Crystal  Functional  Remark  Result
BiYO3/BaSnO3 on SrTiO3(001)  an ML model of a dielectric-dependent hybrid + SOC  this method failed a lab check  E_c(BaSnO3) - E_c(BiYO3) -1.77 eV
sodium antimonate/BiGaO3 interface grown on NaSbO3(001)  an ML model of a dielectric-dependent hybrid + SOC  this method failed a lab check  E_c(BiGaO3) - E_c(NaSbO3) 1.39 eV